inverse spinel dizinc stannate (001) surface (space group #91) by ML-r2SCAN+rVV10 => ionization potential (IP) 6.24 eV
BaO2 (barium dioxide) (space group #139), (001) surface by ML-r2SCAN+U+rVV10 => ionization potential (IP) 4.85 eV
BaZrTe3 (101) surface (space group #62) by ML-r2SCAN meta-GGA => ionization potential (IP) 4.78 eV
NaNbO3 (sodium metaniobate) (space group #221), (100) surface by ML-r2SCAN meta-GGA => ionization potential (IP) 5.48 eV
La3Ta12BiO36 (10-1) surface (space group #8) by ML-r2SCAN meta-GGA => ionization potential (IP) 6.66 eV
ordered Cd2Si0.5Ge0.5Se2S2 (110) surface (space group #2) by ML-r2SCAN+D4 => ionization potential (IP) 6.03 eV
CdS (cadmium monosulfide) (space group #216), (110) surface by ML-r2SCAN+rVV10 => ionization potential (IP) 6.25 eV
GaS (gallium monosulfide) (space group #173), (10-11) surface by ML-r2SCAN+rVV10 => ionization potential (IP) 5.99 eV